Surrogate-model predictions for known or invented materials (not simulated directly)

According to ML-r2SCAN meta-GGA, ZnNbHf2 in P4/mmm (remark: probably metallic, and in good metals electrons carry most of the heat) has a minimum lattice thermal conductivity of 0.602 W/(m K).
At the ML-r2SCAN meta-GGA level, Ti2ZrO in P4/nmm shows a zero point energy of 47.3 meV/atom.